Surrogate-model predictions

ML-estimated HSE06 predicts that Al on Y's site next to interstitial Cu in cubic Y2O3 (Ia-3) (remark: shallow levels aren't counted) has a +1/-1 level below the conduction band minimum of 0.88 eV. estimated HSE06 predicts that a nearest-neighbor pair of zinc at a germanium site and a zinc atom occupying a germanium site in germanium has an equilibrium binding energy at the valence band's top of -0.11 eV. ML-estimated HSE06 gives the 0 state of the interstitial W atom in bixbyite Sc2O3 a migration barrier of 2.19 eV. estimated HSE06 predicts that a Cl_C substitution paired with a Fe interstitial in 4H-SiC has a binding energy (attraction positive) for Cl_C(-1) + Fe_i(0) → Cl_C–Fe_i(-1) of 1.06 eV. surrogate HSE06 predicts that the P_Si-C_i pair in silicon has a binding energy of the neutral pair of 0.99 eV. ML-predicted HSE06 predicts that a complex of substitutional tin on the hafnium sublattice and a N_i interstitial in monoclinic HfO2 (P21/c) (remark: shallow levels aren't counted) has a thermodynamic +3/+2 level above the valence band of 1.19 eV. estimated r2SCAN predicts that Mn on In moving with a neighbouring V_In, q = -3 in InP (F-43m) (zinc-blende) has a rate-limiting migration barrier of 1.74 eV. ML-r2SCAN predicts that Zr(i)(+2) in ZnO (wurtzite) has a diffusion barrier of 1.1 eV.